In3SbF7 (P4/mbm) | ML-r2SCAN+U and HSE06 | εs: 31.4
ZnAg2Pd5 (I4/mmm), (112) surface plane | ML-DFT (r2SCAN) | work function φ: 4.73 eV